Estimates, from a fitted model

# ML-estimated θ_D [K]
HfZrCrCuC: 342
YSiPt: 303
Pt2SiO4: 382
Cr1.88Fe0.12As: 363
LaCeNi: 152
Ca3Mn4In4: 252
Ti0.686Al0.15B2Mo0.014N0.15: 1084
Dy2Al4PdN2: 401